1. Sr2NiP2 (C2/m): ML-r²SCAN plasma frequency ω_p 2.36 eV
2. La3AuIn3 (C2/m): ML-r²SCAN plasma frequency ω_p 1.91 eV
3. InMg3Rh2 (P6/mmm): ML-r²SCAN plasma frequency ω_p 4.82 eV
4. La2Ge13Ir8W3 (P21/c): ML-r²SCAN plasma frequency ω_p 1.96 eV
5. Ti2Zr6Sn (C2/m): ML-r²SCAN plasma frequency ω_p 2.19 eV
6. Zr6ZnPd5 (Cmmm): ML-r²SCAN plasma frequency ω_p 4.23 eV
7. Sc2NbP (Cmcm): ML-r²SCAN plasma frequency ω_p 2.62 eV
8. Mg3Ga13 (Amm2): ML-r²SCAN plasma frequency ω_p 7.42 eV